At the ML-r²SCAN level, tetragonal Pr₂RhIr₃As₄ in P4̄m2 (remark: 4f levels left out) shows a predicted VBM–CBM gap of 0.00 eV.
According to ML-HSE, monoclinic NaV₂ZnCuAgO₈ in P2₁/c has a predicted VBM–CBM gap of 3.18 eV.